To the reader: each result here is what a machine-learned model estimates the named functional would give, not a calculation or measurement. Some random noise has been added.

The table lists the ML-HSE06 defect-pair binding energy (all species neutral, positive for attraction) for θ-Al2O3 containing interstitial Ti and the Zr_Al substitutional defect as nearest neighbours as about 0.3 eV.
For the neutral binding energy (referenced to the two isolated neutral defects, positive if pairing is favoured) for S on the Si sublattice next to substitutional B in Si (Fd-3m), the ML-HSE06 value is about 1.4 eV.
The ML-r2SCAN number for the bulk-to-interface segregation energy of an extra W atom between lattice sites sitting between the Ti3Cu4 film and the Si(001) surface (remark: an idealized interface) is about -2.7 eV.
[ML-HSE06] The attachment energy (one extra neutral interstitial joining a neutral cluster, positive if bound) for the defect in germanium made by adding one Ag atom in an interstitial position to a vacancy whose nearest neighbours include four In is 1.9 eV.
With the ML-r2SCAN functional, the dopant segregation energy (best interface site relative to the semiconductor interior, negative if the interface is preferred) for Ge on the Si sublattice where Lu meets Si(111) (remark: an idealized interface) works out to about -0.2 eV.
ML-HSE06 complex binding energy (sum of the two neutral formation energies minus that of the neutral pair) for the Mn-on-La substitution with substitutional As on the Al site as its nearest neighbour in rhombohedral LaAlO3: 1.39 eV.
Property: segregation energy per atom (most stable interface position minus a position inside the semiconductor); system: a single Ru interstitial at the VN/Si(110) interface (remark: an idealized interface); ML-r2SCAN value: about -0.57 eV.
For the complex formed when an interstitial O atom joins a single Ge3V defect in silicon, we find the ML-HSE06 capture energy (drop in energy on adding one neutral interstitial to the neutral cluster) to be 1.82 eV.
